# Neural-network predictions

formula	symmetry	system	theory	energy to exchange two nearby atoms [eV]
monoclinic ordered SrPt3Ge0.5Si0.5	C2/m	paired Ge-on-Pt and Pt-on-Ge antisites, charge: 0	ML-r2SCAN meta-GGA	1.56